Rough figures, taken from calculations and perturbed at random

Compound; Symmetry; System; Functional; Remark; Result
monoclinic ZrO2; -; substitutional C on the O site with the Ti-on-Zr substitution as its nearest neighbour; approximate HSE06; some electrons of C_O–Ti_Zr(-3) may be the host's own; -2/-3 ionization level above the VBM 4.8 eV
α-quartz SiO2; P3221; As at a Si site paired with a vacancy on the O site; approximate HSE06; -; binding energy (positive if they attract) (between neutral defects) 2.37 eV
InGaZnO4; P2/m; complex of the Al_Zn substitutional defect and a single Si atom replacing Ga at nearest-neighbour separation, an ordered alloy; approximate HSE06; -; binding energy for all-neutral constituents 0.28 eV
zincite (ZnO); -; Cl on O's site next to S on O's site; approximate HSE06; -; fixed-charge binding energy for Cl_O(+1) + S_O(0) → Cl_O–S_O(+1) 0.27 eV
diamond; -; H_i interstitial beside Si replacing a C atom; approximate HSE06; Si_C–H_i(0) is lower with its parts further apart; binding energy (positive if they attract) (Si_C(0) + H_i(0) → Si_C–H_i(0)) -0.69 eV
theta-Al2O3; C2/m; F on O's site next to F on O's site; approximate HSE06; -; binding energy for all-neutral constituents 1.72 eV
fluorite CaF2; -; Na in place of one Ca atom next to a F vacancy; approximate HSE06; -; pair binding energy at total charge -1 0.18 eV
diamond cubic Si; -; Zn at a site normally held by Si with the Bi_Si substitutional defect as its nearest neighbour; approximate HSE06; -; binding energy when E_F lies at mid-gap 1.29 eV
HfZrO4; Pc; N replacing an O atom beside substitutional C on the O sublattice, an ordered alloy; approximate HSE06; a level of C_O–N_O may be missing; ε(+3/+1) referenced to the valence band edge 2.37 eV
wurtzite GaN; -; complex of the Mn_Ga substitutional defect and the N vacancy at nearest-neighbour separation; approximate HSE06; -; transition level above valence band (+2/+1) 0.87 eV
beta-Ga2O3; C2/m; vacant Ga site beside Ca substituting for Ga; approximate HSE06; "Ca_Ga–v_Ga(+3) can rearrange into a lower defect; the host may rearrange around Ca_Ga–v_Ga(+3); Ca_Ga–v_Ga(0) can rearrange into a lower defect; Ca_Ga–v_Ga can rearrange into a lower defect"; CBM-referenced depth of ε(+3/0) 3.66 eV
polar orthorhombic HfO2; -; Sc at a site normally held by Hf with Al on the Hf sublattice as its nearest neighbour; approximate HSE06; -; fixed-charge binding energy for Al_Hf(-1) + Sc_Hf(-1) → Al_Hf–Sc_Hf(-2) -0.2 eV
zinc-blende InP; -; P on the In site next to a Zn_In substitution; approximate HSE06; -; binding energy (positive if they attract) (P_In(+1) + Zn_In(-1) → P_In–Zn_In(0)) 0.54 eV
cuprite Cu2O; -; interstitial H atoms, q = +1; approximate r2SCAN; -; migration energy (in all three dimensions) 0.15 eV
4H-SiC; -; first-neighbour pair formed by the C-on-Si substitution and Sc occupying one Si site; approximate HSE06; -; fixed-charge binding energy for C_Si(0) + Sc_Si(-1) → C_Si–Sc_Si(-1) -0.11 eV
bulk 2H-WSe2; -; single W vacancy immediately neighbouring the Ta-on-W substitution; approximate HSE06; Ta_W–v_W(-3) may not be converged; ε(-2/-3) above the valence band maximum 0.95 eV